Surrogate-model predictions

4H-SiC [P63mc], Al on C's site next to Mg on Si's site / ML-HSE06 hybrid DFT (remark: shallow levels aren't counted) / transition level above valence band (+2/+1): 0.38 eV